## Sr2Zn3Au4Sb (space group P-4m2)
ML-r2SCAN results
localised surface plasmon Q factor (−ε1/ε2) for 633 nm light: 0.6

## TaTi4C5 (space group Immm)
ML-r2SCAN results
localised surface plasmon Q factor (−ε1/ε2) for 633 nm light: 0.0

## Ti11Se4 (space group C2/m)
ML-r2SCAN results
localised surface plasmon Q factor (−ε1/ε2) for 633 nm light: 0.0

## TiIr2 (space group No. 227)
ML-r2SCAN results
localised surface plasmon Q factor (−ε1/ε2) for 633 nm light: 0.0

## Sr2Au4Sn3Ge (space group No. 115)
ML-r2SCAN results
localised surface plasmon Q factor (−ε1/ε2) for 633 nm light: 0.5

## PdPtAu6 (space group No. 123)
ML-r2SCAN results
localised surface plasmon Q factor (−ε1/ε2) for 633 nm light: 0.5

## HfTa4Mo5 (space group No. 123)
ML-r2SCAN results
localised surface plasmon Q factor (−ε1/ε2) for 633 nm light: 0.3

## ordered Cu2Sn0.5Ge0.5 (space group No. 63)
ML-r2SCAN results
localised surface plasmon Q factor (−ε1/ε2) for 633 nm light: 1.1

## La8FeSe3S4 (space group R-3m)
ML-r2SCAN results
localised surface plasmon Q factor (−ε1/ε2) for 633 nm light: 0.2

## Zr2MnGa (space group P4/mmm)
ML-r2SCAN results
localised surface plasmon Q factor (−ε1/ε2) for 633 nm light: 0.0

## Zr2Ta4TeAu (space group No. 194)
ML-r2SCAN results
localised surface plasmon Q factor (−ε1/ε2) for 633 nm light: 0.0

## Ca2TaZn9InAg10 (space group No. 166)
ML-r2SCAN results
localised surface plasmon Q factor (−ε1/ε2) for 633 nm light: 0.8